Estimates for ideal, clean interfaces

| crystal | theory | remark | W_sep [J/m^2] |
|---|---|---|---|
| Sn(100) grown on BaHI(001) | ML-predicted r²SCAN+rVV10 | this method failed a lab check: work of separation | 0.2 |
| Mo₃Si(100) grown on BaS₃(001) | ML-predicted r²SCAN+rVV10 | this method failed a lab check: work of separation | 3.1 |
| Pb₂ZrTiO₆(110) [perovskite (100)] grown on CaZrO₃(010) | ML-predicted r²SCAN+rVV10 | - | 2.9 |
| PdCu₃(110) grown on WSi₂(001) | ML-predicted r²SCAN+rVV10 | - | 3.8 |
| Pca21 HfO2(110) on Pnma Sr3GeO(100) | ML-predicted r²SCAN+rVV10 | - | 1.5 |
| LaCuOSe(100) grown on Sb₂Se₃(101) | ML-predicted r²SCAN+rVV10 | - | 0.5 |
| NbIr(101) grown on HfB₂(101̄1) | ML-predicted r²SCAN+rVV10 | - | 4.3 |
| TaNi₂(001) grown on WS₂(0001) | ML-predicted r²SCAN+rVV10 | this method failed a lab check: work of separation | 1.4 |
| TiN(100) grown on CoAl(100) | ML-predicted r²SCAN+rVV10 | - | 3.4 |
| NiSi(011) grown on ZnGeN₂(100) | ML-predicted r²SCAN+rVV10 | this method failed a lab check: work of separation | 3.1 |
| MoB(001) grown on GeAsSe(001) | ML-predicted r²SCAN+rVV10 | this method failed a lab check: work of separation | 0.9 |
| LaRu₂(100) grown on Ti₃AlN(110) | ML-predicted r²SCAN+rVV10 | - | 4.3 |
| I41md TaAs(103) on P-421m AgYTe2(100) | ML-predicted r²SCAN+rVV10 | this method failed a lab check: work of separation | 0.6 |
| Ta₃AlC₂(0001) grown on PdAs₂(111) | ML-predicted r²SCAN+rVV10 | - | 3.8 |
| Pm-3m MgAu(111) on R-3m NaYS2(10-14) | ML-predicted r²SCAN+rVV10 | this method failed a lab check: work of separation | 0.9 |
| PtGe(001) grown on Bi₂GeTe₄(0001) | ML-predicted r²SCAN+rVV10 | this method failed a lab check: work of separation | 0.5 |
| P21212 Pd7Se4(010) on Pnma PdSi(101) | ML-predicted r²SCAN+rVV10 | - | 2.4 |
| TaP(103) grown on BeTe(100) | ML-predicted r²SCAN+rVV10 | this method failed a lab check: work of separation | 1.1 |
| MgAu(110) grown on LaRu₂(111) | ML-predicted r²SCAN+rVV10 | - | 2.1 |
| Co-terminated FeSi-type CoSi(111)–Y(0001) interface | ML-predicted r²SCAN+rVV10 | this method has passed no lab check, and failed one on pairs that react | 3.6 |
| Be(0001) on SrO-ended SrTiO3(001) (cubic perovskite structure) | ML-predicted r²SCAN+rVV10 | this method failed a lab check: a work of adhesion's change between two substrates | 1 |
| Pmmn Cu3Al(100) on P4/mmm PdHg(111) | ML-predicted r²SCAN+rVV10 | - | 2.6 |
| Th(100) grown on LaS(100) | ML-predicted r²SCAN+rVV10 | - | 1.2 |
| Ta₂Ni(110) grown on DyNiSb(110) | ML-predicted r²SCAN+rVV10 | this method failed a lab check: work of separation | 3.4 |